Estimates, from a fitted model

compound | ML-estimated low-frequency dielectric constant
K$_3$YbB$_2$O$_6$ is 8.4